Task: estimate the ML-r2SCAN result for CrNbP4 (P2_1/m, monoclinic) (remark: without LO-TO splitting).
Answer: top optical phonon 466 cm-1

Q: What does ML-r2SCAN give for the (111) facet of RbAlO2 (rubidium aluminate) (Fd-3m, cubic)?
A: The ionization energy is 3.3 eV.

Q: What does ML-r²SCAN+rVV10 give for Ge2Sb3MoAsOs2 (C2, monoclinic)?
A: The bulk modulus is 154 GPa.

Q: What does ML-RPBE give for the (011) facet of Ta2VN4 (Cmcm, orthorhombic)?
A: The adsorption energy of O by RPBE is -1.2 eV.

Task: estimate the ML-r2SCAN result for the (100) facet of NbBaF7 (Pa-3, cubic).
Answer: surface energy 0.3 J/m2

Task: estimate the ML-r2SCAN result for the (21-1) facet of Cu6Si2HgGeTe8Se2 (Pm, monoclinic).
Answer: surface energy 0.3 J/m2

Q: What does ML-HSE06 give for SiAs4S8 (F-43m, cubic)?
A: The estimated band gap is 1.5 eV.

Task: estimate the ML-r2SCAN result for a dilute Ga solute in Ta (Im-3m).
Answer: heat of solution from its element -0.4 eV